Estimated by a model fitted to DFT

* SiC, -2 state of Si-site Ni with an adjacent Si vacancy, 4H: ML-predicted r2SCAN migration enthalpy 3.46 eV